{"compound": "C6H5N3O", "space_group": "#14", "method": "ML-r2SCANh", "ε∞": 2.98}
{"compound": "Hf3GeSe8", "space_group": "P-3m1", "method": "ML-r2SCAN+rVV10", "E_f [eV/atom]": -1.19}
{"compound": "LiNiAl4V6O16", "space_group": "#166", "system": "v_O (q = 0), O-rich chemical potentials", "method": "ML-DFT (r2SCAN)", "formation energy E_f [eV]": 5.81}
{"compound": "Li2PdS3", "space_group": "#8", "system": "temperature: 300", "method": "ML-DFT (r2SCAN)", "direction-averaged phonon thermal conductivity of the isotopically pure crystal at 300 K from the Boltzmann transport equation with r2SCAN [W m-1 K-1]": 4.4}
{"compound": "melt-quenched amorphous Ta2O5-La2O3-HfO2 (35.5 mol% Ta2O5 and 25.8 mol% La2O3, balance HfO2)", "method": "ML-r2SCAN with HSE06's shift", "remark": "a learned potential made the glass; this method failed a lab check", "estimated E_Tauc [eV]": 5.02}
{"compound": "(20-21)-oriented Sc3Pd2In3 surface", "space_group": "#189", "method": "ML-DFT (r2SCAN)", "work function [eV]": 3.94}
{"compound": "monolayer WSSe (S side down) on NiSi2(111)", "method": "ML-r2SCAN+rVV10", "unrelaxed work of separation W_sep [J m⁻²]": 0.35}
{"compound": "Mn4Co8Ga3Te", "space_group": "#166", "method": "ML-DFT (r2SCAN)", "estimated band-gap energy [eV]": 0.00}
{"compound": "Be2MgGe2O7", "space_group": "#8", "method": "ML-DFT (r2SCAN)", "ε∞": 3.04}
{"compound": "(11-3)-oriented Al2WO5 surface", "space_group": "#14", "method": "ML-DFT (r2SCAN)", "γ_surf [J m⁻²]": 1.58}
{"compound": "Y6Ir2O2N", "space_group": "#164", "method": "ML-r2SCAN, from the Fermi surface", "directionally averaged Drude plasma energy [eV]": 2.93}
{"compound": "PbGe0.5Zr0.5O3/Sr0.5Pb0.5Zr0.5Sn0.5O3 heterostructure grown on SrTiO3(001)", "method": "an ML model of a dielectric-dependent hybrid with spin–orbit coupling", "remark": "this method failed a lab check", "conduction band step from the first layer to the second layer [eV]": 0.92}